Estimates, from a fitted model

Columns: ML-estimated lattice parameter [Å]; ML-estimated Debye temperature [K]; ML-estimated enthalpy of formation [eV per atom]; ML-estimated thermal conductivity [W m⁻¹ K⁻¹]; ML-estimated Vickers hardness [HV]
Dy0.71Y0.29MnO3 [P63cm]: 6.7 474 -3.0 3.02 1407
In0.05Cu0.55Si0.004Sn0.396 [P63/mmc, #194]: 6.7 266 -0.06 44.5 431
W0.7Re0.3 [Im-3m]: 3.87 366 0.00 37.6 763
DyFePO [P4/nmm]: 3.81 368 -2.1 4.46 683
B2Fe2HoO [I4/mmm, #139]: 5.26 493 -1.2 7.3 1379
Rh7Er4As6 [Im-3m, #229]: 8.2 307 -1.0 8.9 588
C1.9PdGe0.1 [Pa-3, #205]: 6.6 359 0.33 22.5 1168
BaMg0.2Mn2Sn1.8 [I4/mmm, #139]: 4.66 229 -0.37 2.13 278